Estimated by a model fitted to DFT

Q: What does ML-r2SCAN+rVV10 give for I4/mcm Hf2Si(001) on C2/m TiO(20-1)?
A: The work of separation is 3.31 J/m².

Q: What does ML-r2SCAN+rVV10 give for YAg(111) (Pm3̄m)/V₃B₄(110) (Immm)?
A: The work of separation is 3.01 J/m².

Q: What does ML-r2SCAN+rVV10 give for AuZn(100) (Pm3̄m)/ZrSiS(001) (P4/nmm)?
A: The work of separation is 1.04 J/m².

Task: estimate the ML-r2SCAN+rVV10 result for Pt(100) (Fm3̄m)/ScVO₄(110) (I4₁/amd) (remark: this method failed a lab check: work of separation).
Answer: work of separation 1.02 J/m²

Task: estimate the ML-r2SCAN+rVV10 result for PdCu₃(100) (Pm3̄m)/PdAs₂(100) (Pa3̄).
Answer: work of separation 2.5 J/m²

Task: estimate the ML-r2SCAN+rVV10 result for Fm-3m ErSb(100) on Pnma TiB(101).
Answer: work of separation 2.38 J/m²

Task: estimate the ML-r2SCAN+rVV10 result for ScGe(010) (Cmcm)/YAg(100) (Pm3̄m).
Answer: work of separation 2.22 J/m²

Task: estimate the ML-r2SCAN+rVV10 result for YMg(100) (Pm3̄m)/PdGa(100) (P2₁3).
Answer: work of separation 2.77 J/m²